Estimated by a model fitted to DFT

## hexagonal Lu(10-11) on tetragonal Cu2ZnGeSe4(101)
surrogate r²SCAN+rVV10 results
remark: this method failed a lab check: work of separation
work of separation: 3.2 J/m2

## cubic PdGa(110) on cubic CaSe(100)
surrogate r²SCAN+rVV10 results
remark: this method failed a lab check: work of separation
work of separation: 1 J/m2

## cubic Mo(111) on tetragonal CoGa3(111)
surrogate r²SCAN+rVV10 results
work of separation: 3.9 J/m2

## orthorhombic SrRuO3(010) on orthorhombic Na3AgO2(001)
surrogate r²SCAN+rVV10 results
remark: this method failed a lab check: work of separation
work of separation: 2 J/m2

## P21/m Bi2In4S9(001) on F-43m BP(110)
surrogate r²SCAN+rVV10 results
work of separation: 1.1 J/m2

## monoclinic MoO2(010) on rhombohedral ZnPdF6(01-12)
surrogate r²SCAN+rVV10 results
remark: this method failed a lab check: work of separation
work of separation: 1.7 J/m2

## cubic Tl2PtCl6(110) on cubic Ca3SnO(110)
surrogate r²SCAN+rVV10 results
work of separation: 1.8 J/m2

## Im-3m Mo(100) on P63/mmc WS2(0001)
surrogate r²SCAN+rVV10 results
remark: this method failed a lab check: work of separation
work of separation: 1.6 J/m2

## Pm-3m BaMoO3(110) on C2/m Ga4GeO8(001)
surrogate r²SCAN+rVV10 results
remark: this method failed a lab check: work of separation
work of separation: 1.5 J/m2

## cubic CrN(100) on tetragonal TaBO4(100)
surrogate r²SCAN+rVV10 results
work of separation: 1.7 J/m2

## tetragonal Ba2HfS4(001) on cubic K2Te(110)
surrogate r²SCAN+rVV10 results
work of separation: 0.3 J/m2

## cubic PrCd(100) on orthorhombic Cs2S3(010)
surrogate r²SCAN+rVV10 results
remark: this method failed a lab check: work of separation
work of separation: 1.6 J/m2

## Cmc21 K2S3(100) on F-43m VFeSb(110)
surrogate r²SCAN+rVV10 results
work of separation: 2.2 J/m2

## rock salt-structured NbC(110)–Ca(001) interface
surrogate r²SCAN+rVV10 results
remark: this method has passed no lab check, and failed one on pairs that react
work of separation: 2.8 J/m2

## cubic GaP(110) on cubic Rb3AuO(110)
surrogate r²SCAN+rVV10 results
work of separation: 0.5 J/m2

## hexagonal Zr(10-10) on rhombohedral Sr2NI(0001)
surrogate r²SCAN+rVV10 results
remark: this method failed a lab check: work of separation
work of separation: 0.7 J/m2

## hexagonal Y5Ge3(0001) on cubic VH2(110)
surrogate r²SCAN+rVV10 results
work of separation: 2.3 J/m2

## hexagonal LiPd(0001) on orthorhombic Pd3Te2(010)
surrogate r²SCAN+rVV10 results
work of separation: 2.3 J/m2

## O-terminated delafossite-structured PtCoO2(01−11)–Na(110) interface
surrogate r²SCAN+rVV10 results
remark: this method has passed no lab check, and failed one on pairs that react
work of separation: 1.8 J/m2

## tetragonal Gd2BiO2(101) on hexagonal SrIn2P2(0001)
surrogate r²SCAN+rVV10 results
remark: this method failed a lab check: work of separation
work of separation: 1.1 J/m2

## tetragonal InGaP2(100) [zincblende (110)] on cubic TiNiSn(100)
surrogate r²SCAN+rVV10 results
work of separation: 1.8 J/m2

## tetragonal In(101) on trigonal SrMg2N2(0001)
surrogate r²SCAN+rVV10 results
remark: this method failed a lab check: work of separation
work of separation: 0.9 J/m2

## ilmenite-structured MgTiO3(10−14)–Ta(110) interface
surrogate r²SCAN+rVV10 results
remark: this method failed a lab check: a work of adhesion's change between two substrates
work of separation: 2 J/m2

## hexagonal Mg(0001) on hexagonal Hf3Al3C5(0001)
surrogate r²SCAN+rVV10 results
work of separation: 1.8 J/m2